Machine-learning estimates, not calculations

- P6$_{3}$mc beryllium oxide (10$\bar{1}$0)/R$\bar{3}$m RbHoS$_{2}$(11$\bar{2}$0) junction: ML-r2SCAN+rVV10 work per unit area to separate the interface into two free surfaces 0.62 J/m2
- P4$_{2}$/mnm molybdenum dioxide (100)/Pm$\bar{3}$m PdCu$_{3}$(100) junction: ML-r2SCAN+rVV10 work per unit area to separate the interface into two free surfaces 1.27 J/m2
- Cmcm HfTe5(010) on Pnma SnSe(100): ML-r2SCAN+rVV10 (remark: this method failed a lab check: work of separation) work per unit area to separate the interface into two free surfaces 0.27 J/m2
- P4$_{2}$/mnm CoGa$_{3}$(001)/Cmcm scandium monogermanide (010) junction: ML-r2SCAN+rVV10 work per unit area to separate the interface into two free surfaces 2.31 J/m2
- I4$_{1}$/amd dimolybdenum nitride (100)/Fm$\bar{3}$m palladium(100) junction: ML-r2SCAN+rVV10 work per unit area to separate the interface into two free surfaces 3.79 J/m2
- SrO-terminated strontium titanate (001)–titanium(0001) interface: ML-r2SCAN+rVV10 (remark: this method failed a lab check: a work of adhesion's change between two substrates) reversible work per unit area to separate the interface into two free surfaces 1.62 J/m2
- Pm$\bar{3}$m PdCu$_{3}$(111)/Pn$\bar{3}$m SiC$_{2}$N$_{4}$(111) junction: ML-r2SCAN+rVV10 (remark: this method failed a lab check: work of separation) work per unit area to separate the interface into two free surfaces 1.34 J/m2
- Pnma platinum silicide (011)/C2/c tantalum pentoxide (111) junction: ML-r2SCAN+rVV10 (remark: this method failed a lab check: work of separation) work per unit area to separate the interface into two free surfaces 1.24 J/m2
- P$\bar{4}$2$_{1}$c tetrapalladium sulfide (001)/P$\bar{3}$m1 magnesium chloride (0001) junction: ML-r2SCAN+rVV10 (remark: this method failed a lab check: work of separation) work per unit area to separate the interface into two free surfaces 0.43 J/m2
- Fm$\bar{3}$m actinium dihydride (110)/Ccce AuSn$_{4}$(001) junction: ML-r2SCAN+rVV10 work per unit area to separate the interface into two free surfaces 1.28 J/m2
- I4/mmm Ba$_{2}$ZnN$_{2}$(001)/Fm$\bar{3}$m potassium telluride (111) junction: ML-r2SCAN+rVV10 work per unit area to separate the interface into two free surfaces 0.37 J/m2
- P6$_{3}$/mmc lutetium(10$\bar{1}$0)/Pm$\bar{3}$m NbRh$_{3}$(100) junction: ML-r2SCAN+rVV10 work per unit area to separate the interface into two free surfaces 4.84 J/m2
- P4$_{2}$/mnm tantalum dioxide (100)/F$\bar{4}$3m indium arsenide (111)A junction: ML-r2SCAN+rVV10 (remark: this method failed a lab check: work of separation) work per unit area to separate the interface into two free surfaces 1.19 J/m2
- Im$\bar{3}$m molybdenum(110)/Pnma calcium stannate (010) junction: ML-r2SCAN+rVV10 (remark: this method failed a lab check: work of separation) work per unit area to separate the interface into two free surfaces 3.21 J/m2
- I4/mcm Mo5Si3(101) on Fdd2 PtF4(100): ML-r2SCAN+rVV10 (remark: this method failed a lab check: work of separation) work per unit area to separate the interface into two free surfaces 2.77 J/m2
- Pm$\bar{3}$m YZn(111)/Fm$\bar{3}$m scandium monosulfide (100) junction: ML-r2SCAN+rVV10 work per unit area to separate the interface into two free surfaces 1.29 J/m2
- R3m nickel(II) sulfide (11$\bar{2}$0)/I4/mmm Ba$_{2}$ZnN$_{2}$(001) junction: ML-r2SCAN+rVV10 (remark: this method failed a lab check: work of separation) work per unit area to separate the interface into two free surfaces 1.22 J/m2
- Pm$\bar{3}$m potassium magnesium fluoride (110)/I4/mmm barium peroxide (001) junction: ML-r2SCAN+rVV10 work per unit area to separate the interface into two free surfaces 0.5 J/m2
- P6$_{3}$/m Nb$_{3}$Se$_{4}$(11$\bar{2}$0)/P6$_{3}$/mmc lutetium(0001) junction: ML-r2SCAN+rVV10 work per unit area to separate the interface into two free surfaces 2.4 J/m2
- Pm$\bar{3}$m barium zirconate (100)/P$\bar{3}$m1 titanium disulfide (0001) junction: ML-r2SCAN+rVV10 work per unit area to separate the interface into two free surfaces 0.61 J/m2
- Fm$\bar{3}$m terbium arsenide (100)/C2/m CuAl(10$\bar{1}$) junction: ML-r2SCAN+rVV10 work per unit area to separate the interface into two free surfaces 1.53 J/m2
- Fm$\bar{3}$m lanthanum(100)/Pnma zirconium monogermanide (010) junction: ML-r2SCAN+rVV10 work per unit area to separate the interface into two free surfaces 2.25 J/m2
- P4/mmm Sr$_{2}$Nb$_{5}$O$_{9}$(001)/Pm$\bar{3}$m LaPb$_{3}$(110) junction: ML-r2SCAN+rVV10 work per unit area to separate the interface into two free surfaces 1.33 J/m2
- magnesium aluminate (001)–rhodium(001) interface: ML-r2SCAN+rVV10 (remark: this method failed a lab check: a work of adhesion's change between two substrates) reversible work per unit area to separate the interface into two free surfaces 1.21 J/m2